Machine-learning estimates, not calculations

Q: What does ML-r²SCAN+rVV10 give for a film of HoHg(111) [Pm-3m] on RuO2(100) [P42/mnm]?
A: The work of separation is 4.95 J/m².

Task: estimate the ML-r²SCAN+rVV10 result for a film of Cu2GeTe3(010) [Imm2] on YB12(110) [Fm-3m].
Answer: work of separation 1.57 J/m²

Task: estimate the ML-r²SCAN+rVV10 result for Pm-3m RbCaF3(110) on P-3m1 MgCl2(0001).
Answer: work of separation 0.2 J/m²

Task: estimate the ML-r²SCAN+rVV10 result for Ibam SiSe2(010) on R-3m CuCrO2(1-102).
Answer: work of separation 0.46 J/m²

Q: What does ML-r²SCAN+rVV10 give for a film of BaPd(010) [Cmcm] on ZrSiS(001) [P4/nmm]?
A: The work of separation is 0.96 J/m².

Q: What does ML-r²SCAN+rVV10 give for a film of HfB2(0001) [P6/mmm] on GaGeTe(0001) [R-3m] (remark: this method failed a lab check: work of separation)?
A: The work of separation is 1.57 J/m².

Q: What does ML-r²SCAN+rVV10 give for Ag(001) on a N-ended ε-Fe2N-type Ta2N(0001) substrate (remark: this method has passed no lab check, and failed one on pairs that react)?
A: The work of separation is 1.38 J/m².

Task: estimate the ML-r²SCAN+rVV10 result for a film of LaSn3(111) [Pm-3m] on Mo2GaC(0001) [P63/mmc].
Answer: work of separation 3.35 J/m²

Q: What does ML-r²SCAN+rVV10 give for a film of TiC(100) [Fm-3m] on MoP(10-10) [P-6m2]?
A: The work of separation is 1.61 J/m².

Task: estimate the ML-r²SCAN+rVV10 result for a film of CuPN2(110) [I-42d] on BiCuS2(001) [Pnma].
Answer: work of separation 0.83 J/m²

Q: What does ML-r²SCAN+rVV10 give for La(111) on an Al2O3(11−20) (corundum type) substrate (remark: this method failed a lab check: a work of adhesion's change between two substrates)?
A: The work of separation is 1.62 J/m².

Task: estimate the ML-r²SCAN+rVV10 result for P-62m TaN(10-10) on Pnma Pt3Ge2(101).
Answer: work of separation 3.1 J/m²